Estimates for ideal, clean interfaces

Task: estimate the ML-r2SCAN+rVV10 result for Cmcm CrB(010) on P42/mnm SnO2(101) (remark: this method failed a lab check: work of separation).
Answer: work of separation 3.21 J/m²

Task: estimate the ML-r2SCAN+rVV10 result for a ScAl3(100)/TaRu(110) junction.
Answer: work of separation 3.93 J/m²

Task: estimate the ML-r2SCAN+rVV10 result for a Co2MnSi(111)/Ag(111) junction.
Answer: work of separation 2.66 J/m²

Q: What does ML-r2SCAN+rVV10 give for a Rb2PbCl6(110)/CaPtO3(110) junction?
A: The work of separation is 1.05 J/m².

Q: What does ML-r2SCAN+rVV10 give for a ZrB2(0001)/hexagonal GaN(11-20) junction (remark: this method failed a lab check: work of separation)?
A: The work of separation is 3.46 J/m².

Q: What does ML-r2SCAN+rVV10 give for a bcc W(100)/Cu2GeTe3(010) junction?
A: The work of separation is 2.84 J/m².

Task: estimate the ML-r2SCAN+rVV10 result for the Zr(0001)–K-terminated KMgF3(001) interface (remark: this method failed a lab check: a work of adhesion's change between two substrates).
Answer: work of separation 0.64 J/m²

Task: estimate the ML-r2SCAN+rVV10 result for P63/mmc Pt2Si3(0001) on P-3m1 BaMg2As2(0001) (remark: this method failed a lab check: work of separation).
Answer: work of separation 1.53 J/m²

Q: What does ML-r2SCAN+rVV10 give for a VB2(10-12)/PdSe2(001) junction (remark: this method failed a lab check: work of separation)?
A: The work of separation is 2.26 J/m².

Q: What does ML-r2SCAN+rVV10 give for an AlTi4N3(0001)/YbIn(111) junction?
A: The work of separation is 2.98 J/m².

Task: estimate the ML-r2SCAN+rVV10 result for a PdGa(100)/PdSi(101) junction.
Answer: work of separation 2.21 J/m²

Q: What does ML-r2SCAN+rVV10 give for P6/mmm ScB2(10-11) on P-4m2 Si3Ge(112) [diamond structure (110)] (remark: this method failed a lab check: work of separation)?
A: The work of separation is 2.5 J/m².

Task: estimate the ML-r2SCAN+rVV10 result for RuAl(110) on YTaO4(010) (M′-fergusonite structure) (remark: this method failed a lab check: a work of adhesion's change between two substrates).
Answer: work of separation 1.15 J/m²

Q: What does ML-r2SCAN+rVV10 give for I41/amd Sn(110) on I4/mcm Zr2Ni(211)?
A: The work of separation is 2.73 J/m².

Q: What does ML-r2SCAN+rVV10 give for an YMg(100)/Pt3Si(10-1) junction?
A: The work of separation is 4.12 J/m².

Task: estimate the ML-r2SCAN+rVV10 result for a TbZn(110)/MoGe2(001) junction.
Answer: work of separation 3.07 J/m²